# Approximate values from a learned model for possibly hypothetical materials (not simulated directly)

Within ML-r2SCAN, triclinic CuTcS4 (space group P-1) is found to have a bulk modulus B_0 of 20.9 GPa.
tetragonal Y5Rh2Ag (space group I4/mcm) was studied in ML-r2SCAN, where its bulk modulus B_0 equals 67 GPa.